Estimated by a model fitted to DFT

According to surrogate r2SCAN+rVV10, Fm-3m HfN (100) on a Pm-3m Fe₄N (110) substrate has a work of separation W_sep of 3.13 J m-2.
According to surrogate r2SCAN+rVV10, Pm-3m TaIr3(111) on Pm-3m PrMg(100) has a work of separation W_sep of 3.52 J m-2.